Estimates, from a fitted model

For each compound: ML-estimated Young's modulus [GPa]; ML-estimated thermal conductivity [W/(cm K)]; ML-estimated volume modulus [GPa]; ML-estimated mean atomic volume [Å³]; ML-estimated shear modulus [GPa]
Mo₂Si = 330 0.196 250 14.3 130
MnTi₃Si₂O₁₁ = 180 0.0262 150 11.5 66
Rh0.93La0.07 = 290 0.426 230 15.1 110
Ga₅VNbTaZrHf = 210 0.070 140 16.7 80
Ta₀.₃₇Ni₀.₆₃C₀.₈₇ = 270 0.165 250 9.8 110
tetragonal Ca₄Ti₂.₉₂Sn₀.₀₈O₁₀ (I4/mmm) = 220 0.0254 160 11.8 90
Mn3Ga0.95Al0.05N0.92 = 190 0.080 120 11.9 73
SnTa₂C = 220 0.308 200 15.4 80
Ta4CSN4 = 260 0.183 180 12.2 100
Fe0.89Cu3.11 = 140 0.63 140 12.0 50
Ba₀.₅Sr₀.₅Cu₂Sb₂ = 67 0.155 61 23 25
Tb₀.₇V₀.₃C = 210 0.081 150 14.1 90
Sc₀.₇Er₁.₃Si₂O₇ = 190 0.0427 160 12.3 70
monoclinic Br₂O₅ (P2₁/c) = 28 0.0224 17 16.0 11
Gd₀.₉₅Lu₀.₀₅O₀.₉₆ = 200 0.119 150 15.0 80
Mo₂Zr₃Mg₃Se₁₁S₂ = 72 0.0149 56 22 29
HfVTaTiZrC5 = 440 0.148 250 11.3 180
Ga₆As = 80 0.170 55 21 33
Nb₀.₂₆₇₈Mg₀.₀₁₁₂Mo₀.₇₃₂Co₁.₉₈₉ = 290 0.170 250 12.3 110
TiNiYb = 76 0.057 76 18.9 28
P₂N = 100 0.334 46 15.0 41
orthorhombic Tb₂.₅₃Se₂.₄₇Ge₄ (Pnma) = 100 0.073 71 22 40
KLiO₂ = 65 0.0195 46 13.1 25
Hg₃Cl₈O₂₃ = 22 0.0113 17 15.6 8
Se₄O = 22 0.0127 13 25 9
Pd₀.₈₅Rh₀.₁₅AsS = 110 0.058 100 17.4 40
cubic Rh₈Cu₅ (I-43m) = 210 0.53 200 13.1 79
VC0.783Si0.087 = 400 0.184 250 9.9 170
Co2MoSi4 = 260 0.272 190 13.0 100
GaNb₂Ge = 220 0.183 160 17.0 80
OsIn₂O₅ = 180 0.063 180 12.0 68
monoclinic Sn₅Ni₆ (C2/c) = 150 0.284 130 16.0 56